Approximate values from a learned model for possibly hypothetical materials:

| formula | method | shortest interatomic distance across the interface [angstrom] |
|---|---|---|
| AlGaAs2 (100) [zincblende (110)] on a germanium difluoride (101) substrate | ML-r²SCAN+rVV10 | 1.8 |